crystal; symmetry; functional; remark; predicted E_g [eV]
C12H11NO6; P-1; ML-DD-RSH-CAM; -; 4.88
ZnMg₅S₆; C2/m; ML-DD-r2SCANH with spin-orbit coupling; -; 4.01
Ag₂CaGeCl₆; R3̄; ML-HSE; -; 4.09
C₉H₁₅N₉OZn; Cc; ML-HSE; -; 6.03
Tl2Pu2TiS6; C2/m; ML-HSE; -; 0.84
Zn₂Ca₃Sr₃Te₄Se₄; P4̄3m; ML-HSE; -; 2.32
Sr₃BaF₈; C2; ML-HSE; -; 8.64
MgK₂Te₄; I4̄2d; ML-HSE; -; 1.45
Fe₃ZnO₄; Pm3̄m; ML-HSE; -; 1.50
Ba2Er3O8; C2/m; ML-HSE; 4f levels left out; 0.16
As₈Ge₇NbTe₂₀; Cm; ML-HSE; -; 0.43
MgCd2Sb6; P63/mmc; ML-QSGW; -; 0.55
ReKBr₆; F4̄3m; ML-HSE; -; 0.09
RuPd₉Cu₂Zn; R3m; ML-HSE; -; 0.00
Fe₃IrN₂₀O₅₆; P1; ML-HSE; -; 1.98
KNaLiAs; P63mc; ML-HSE; -; 1.04
NbY₃N₄; Cmmm; ML-HSE; -; 0.00
Th15Fe4B3Sb8; I4/m; ML-HSE; -; 0.00
Ag2GeSeS2; Imm2; ML-GW (G0W0 from r2SCAN); -; 0.92
CoSr₂BaO₅; I4/mcm; ML-HSE; -; 1.89
VCr2Sb3Se12; P2/m; ML-HSE; -; 0.00
Ge₁₅OsO₃₂; C2; ML-HSE; -; 2.06
NaSr₂O₆; P4₂/mnm; ML-HSE; -; 0.46
GaTeBr; R3̄; ML-HSE; -; 2.85
BiPdCo; F4̄3m; ML-HSE; -; 0.00
HfCaN₂; P4̄m2; ML-HSE; -; 2.65
ZrGeTe3Se; Cmc21; ML-HSE; -; 0.76
K2CaCe2S6; C2/m; ML-HSE; -; 2.54
Sn₃Pa₄Sr₄O₁₃; P4/mmm; ML-HSE; -; 0.00
VTi₃Y₃N₈; R3̄m; ML-HSE; -; 0.00
B₈H₈Cl₂FeN₄; I4₁22; ML-HSE; -; 3.55
Sr₉Yb₆Al₆Br₂Tc₂O₃₅; C2/m; ML-HSE; -; 1.62